| Compound | Symmetry | Case | Theory | ΔE for site exchange of a nearby atom pair [eV] |
|---|---|---|---|---|
| LaCo2Ga2 | P4/nmm | Ga and Co on each other's sites, charge: 0 | ML-r²SCAN | 0.43 |